A fitted model's guesses.

[ML-r²SCAN+rVV10] C17H17N3 (P-1): ΔE_f = 0.00 eV per atom